formula; symmetry; theory; heat of formation [eV atom⁻¹]
K4Mg4Zn4Ta7VN20; P1, triclinic; ML-HSE06; -0.84